Estimated by a model fitted to DFT

| compound | space group | system | method | remark | result |
|---|---|---|---|---|---|
| silicon | - | Sc substituting for Si next to a Cu atom at an interstitial site | ML-estimated HSE06 | - | charge-neutral pair binding energy 1.61 eV |
| hexagonal La2O3 | P-3m1 | nearest-neighbor pair of lithium at a lanthanum site and a carbon atom occupying a lanthanum site | estimated HSE06 | shallow levels aren't counted | depth of the -1/-3 level below the CBM 1.08 eV |
| bixbyite Sc2O3 | - | complex of Y at a Sc site and a Co_i interstitial | estimated HSE06 | - | energy released by the reaction Y_Sc(0) + Co_i(0) → Y_Sc–Co_i(0) 0.24 eV |
| bixbyite In2O3 | Ia-3 | Si-on-In substitution in the first coordination shell of substitutional Cu on the In site | ML-predicted HSE06 | shallow levels aren't counted | thermodynamic charge transition level (+2/+1) from the valence band 0.31 eV |